Values estimated by a neural network for materials that may not exist (not calculations).

Q: What does ML-HSE06 with spin–orbit coupling give for the Cd0.1875Mg0.8125S/In0.125Al0.75Ga0.125P0.8125Sb0.1875 interface, pseudomorphic on ZnSe(001) (remark: this method failed a lab check)?
A: The valence-band edge of Cd0.1875Mg0.8125S above that of In0.125Al0.75Ga0.125P0.8125Sb0.1875 is -2.03 eV.

Task: estimate the ML-r2SCAN+rVV10 result for C11H14BCoF4 in Cm.
Answer: electron effective mass m* 7.8 mₑ

Q: What does ML-r2SCAN+rVV10 give for amorphous 42.1Ga2O3–41.3TiO2–16.7Ta2O5 (mol%) (remark: a learned potential made the glass)?
A: The volumetric mass density is 5.53 g cm⁻³.

Task: estimate the ML-r2SCAN+rVV10 result for Os(0001) in contact with Nb2C(01−11) (remark: this method failed a lab check).
Answer: interfacial cleavage energy 4.80 J/m2

Q: What does ML-r2SCAN+rVV10 give for triclinic K6Zn3Mo4W2O24 in P-1?
A: The m_h* is 19.4 mₑ.

Q: What does ML-HSE06 give for orthorhombic Ca3Au2Ge2 in Cmmm?
A: The estimated VBM–CBM gap is 0.00 eV.

Task: estimate the ML-r2SCAN+rVV10 with HSE06 band edges result for orthorhombic Bi2TeO5(100) with a cubic YB6(110) overlayer (remark: this method failed a lab check).
Answer: n-type Schottky barrier 0.60 eV

Q: What does ML-r²SCAN give for NaGaTe2 in Pna21?
A: The shear modulus μ is 7.8 GPa.

Task: estimate the ML-r²SCAN result for Na2Co2TaSe6 in P-31m.
Answer: shear modulus μ 21.3 GPa

Task: estimate the ML-r2SCAN+rVV10 on a learned potential's paths result for Cs vacancy hopping in monoclinic Cs3SnTe3 in C2/c (ion charge: 1, path: the easiest).
Answer: E_m 0.43 eV

Task: estimate the ML-r2SCAN+rVV10 with HSE06 band edges result for TiN(001) in contact with BaWO4(001).
Answer: n-type Schottky barrier 1.02 eV

Task: estimate the ML-r2SCAN+rVV10 result for Pm-3m ThRh3(100) on Pm-3m LaMg(100), fit 2 (remark: this method failed a lab check).
Answer: work of separation (WoS) 4.35 J/m2

Q: What does ML-r²SCAN give for tetragonal potassium digermanate in I4_1?
A: The low-frequency dielectric constant is 6.8.

Q: What does ML-r2SCAN+rVV10 give for triclinic C22H16Cd2Cl6O8 in P-1?
A: The electron effective mass m* is 6.8 mₑ.

Task: estimate the ML-r²SCAN result for the AuIr/amorphous ZrO2 interface, with 4.5 interfacial O atoms per nm² (remark: a learned potential made the glass).
Answer: unrelaxed work of separation 2.33 J/m2

Q: What does ML-r²SCAN give for orthorhombic DyTi14Mo6Ir21S15(110) in Imma?
A: The work function Φ is 4.32 eV.

Q: What does ML-r²SCAN give for ScIr2/CdTe(001)?
A: The areal energy density of the interface is 0.54 J/m2.

Q: What does ML-r2SCAN+rVV10 give for tetragonal Cu4TiS4(001) in I-42m (from the bulk band edges)?
A: The valence band maximum below the vacuum level is 6.18 eV.

Q: What does ML-r2SCAN+rVV10 give for monoclinic Ge22H12Ag4 in C2/c?
A: The estimated VBM–CBM gap is 0.63 eV.

Q: What does ML-r2SCAN+rVV10 with HSE06 band edges give for the tetragonal BiOCl(001)/hexagonal Sr3GaN3(0001) heterojunction?
A: The valence-band edge of BiOCl above that of Sr3GaN3 is -3.26 eV.

Task: estimate the ML-r2SCAN+rVV10 result for a rhombohedral LiRhO2(0001)/rhombohedral RbHoSe2(10-14) junction (remark: this method failed a lab check).
Answer: work of separation (WoS) 0.78 J/m2

Task: estimate the ML-r2SCAN+rVV10 with HSE06 band edges result for the tetragonal Si3Ge(110) [diamond structure (100)]/trigonal SrMg2Bi2(10-11) heterojunction.
Answer: valence-band edge of Si3Ge above that of SrMg2Bi2 -0.49 eV

Q: What does ML-r²SCAN give for ThSe in Fm-3m?
A: The bulk modulus K is 108 GPa.

Q: What does ML-r²SCAN give for monoclinic SrGaAsS in Pc?
A: The electronic part of the relative permittivity at the r²SCAN level is 7.31.

Q: What does ML-r2SCAN with HSE06 band edges give for substitutional Cl on the Te site (Cl_Te) in cubic Nb3Sb2Te5 in I-43m (remark: further charges may be stable)?
A: The (+/0) thermodynamic transition level above the valence band edge is 1.10 eV.

Task: estimate the ML-r2SCANh result for trigonal KY2PS2 in P-3m1.
Answer: low-frequency dielectric constant 14.9

Q: What does ML-r2SCAN+U give for hexagonal ZrTiVO6 in P6_3?
A: The m_h* is 6.2 mₑ.

Task: estimate the ML-r2SCAN+rVV10 result for a B27-TiB(001)/cubic ZnGa2O4(111) junction (remark: this method failed a lab check).
Answer: work of separation (WoS) 3.60 J/m2

Q: What does ML-r²SCAN give for the (010) surface of orthorhombic sodium rhenate(VII) in Cmcm?
A: The γ_surf is 0.17 J/m2.

Q: What does ML-r2SCAN+rVV10 with HSE06 band edges give for Cd(0001) in contact with La-ended La2SiO5(010)?
A: The n-type Schottky barrier is 2.31 eV.

Task: estimate the ML-r2SCAN+rVV10 result for a ZrSiTe contact to 1L SnO.
Answer: unrelaxed work of separation W_sep 0.39 J/m2

Q: What does ML-r2SCAN+rVV10 give for an isolated Fe solute atom in rhombohedral elemental bismuth in R-3m?
A: The solution energy E_sol (elemental solute reference) is 2.13 eV.